# Properties predicted by machine learning for real and hypothetical materials

ML-HSE06+D3 predicts that ScGa3Sb4 (P-43m) has an estimated band gap E_g of 0.93 eV. ML-hybrid DFT (HSE06) gives Mg5SiTe3As4 (I4/m) an estimated band gap E_g of 1.40 eV. ML-DD-r²SCANH with spin-orbit coupling predicts that C6H17Ag2N3O5S2 (P21, monoclinic) has an estimated band gap E_g of 5.66 eV. ML-evGW0 gives BaTi2Se5 (P-1, triclinic) an estimated band gap E_g of 1.06 eV. ML-hybrid DFT (HSE06) gives K2Zn2Al7P9 (Imm2, orthorhombic) an estimated band gap E_g of 1.83 eV. ML-hybrid DFT (HSE06) predicts that Ca5TaN5 (Pbcm, orthorhombic) has an estimated band gap E_g of 2.53 eV. ML-hybrid DFT (HSE06) gives Ga4Sn3FeSe4 (Cc, monoclinic) an estimated band gap E_g of 1.07 eV. ML-hybrid DFT (HSE06) predicts that Na2Mg3Mn5O12 (P-1, triclinic) has an estimated band gap E_g of 2.58 eV. ML-hybrid DFT (HSE06) predicts that Sr23PtTa4O32 (Cm, monoclinic) has an estimated band gap E_g of 3.39 eV. ML-GW (G0W0@HSE06) predicts that Li5Cd4Al2VS12 (P2, monoclinic) has an estimated band gap E_g of 2.63 eV. ML-hybrid DFT (HSE06) gives ordered Ca0.75Sr0.25Te (Pm-3m, cubic) an estimated band gap E_g of 2.31 eV. ML-hybrid DFT (HSE06) predicts that CaMg23O24 (Fmmm, orthorhombic) has an estimated band gap E_g of 6.28 eV. ML-hybrid DFT (HSE06) predicts that ordered Ba0.5Sr0.5Si2 (P21/m, monoclinic) has an estimated band gap E_g of 0.90 eV. ML-hybrid DFT (HSE06) predicts that TlAl4S7 (Pmn21, orthorhombic) has an estimated band gap E_g of 1.16 eV. ML-hybrid DFT (HSE06) predicts that K2MnFeH6 (P-3m1) has an estimated band gap E_g of 2.76 eV. ML-hybrid DFT (HSE06) predicts that YTaCo2Sb2 (Pmn21, orthorhombic) has an estimated band gap E_g of 1.28 eV. ML-hybrid DFT (HSE06) predicts that Na4Nb3GeP5O24 (P42nm, tetragonal) has an estimated band gap E_g of 4.41 eV. ML-hybrid DFT (HSE06) gives Ga6Sb4Te3 (Imm2, orthorhombic) an estimated band gap E_g of 0.83 eV. ML-hybrid DFT (HSE06) predicts that KCdAuS2 (Cmme, orthorhombic) has an estimated band gap E_g of 2.81 eV. ML-hybrid DFT (HSE06) predicts that Mg14ZnBaO16 (R3, rhombohedral) has an estimated band gap E_g of 4.97 eV. ML-hybrid DFT (HSE06) predicts that AgTiO(PO4) (P3, trigonal) has an estimated band gap E_g of 3.71 eV. ML-hybrid DFT (HSE06) gives LuC3S6 (R3, rhombohedral) an estimated band gap E_g of 1.11 eV. ML-hybrid DFT (HSE06) gives Mg9Pa6Mn3Al2O28 (I4/mmm, tetragonal) an estimated band gap E_g of 0.48 eV. ML-hybrid DFT (HSE06) predicts that N12H7Cl3 (Pmmn, orthorhombic) has an estimated band gap E_g of 4.73 eV. ML-DD-r²SCANH with spin-orbit coupling predicts that Ba2Ge3Bi10S20 (Cmcm, orthorhombic) has an estimated band gap E_g of 1.11 eV. ML-hybrid DFT (HSE06) gives Hf4C3 (R-3m, rhombohedral) an estimated band gap E_g of 0.00 eV. ML-hybrid DFT (HSE06) predicts that Gd3ScO6 (Cmc21, orthorhombic) has an estimated band gap E_g of 5.37 eV. ML-DD-r²SCANH gives MoNaSi (I4mm, tetragonal) an estimated band gap E_g of 0.19 eV. ML-hybrid DFT (HSE06) predicts that K3AgGe3SeF12 (P21/c, monoclinic) has an estimated band gap E_g of 3.85 eV. ML-hybrid DFT (HSE06) gives Li2GeTe3O12 (Cm, monoclinic) an estimated band gap E_g of 2.78 eV. ML-hybrid DFT (HSE06) predicts that Cs2Rb2HgS2 (R-3m, rhombohedral) has an estimated band gap E_g of 2.78 eV. ML-hybrid DFT (HSE06) predicts that KLi2Al3Si4O14 (C2, monoclinic) has an estimated band gap E_g of 6.50 eV.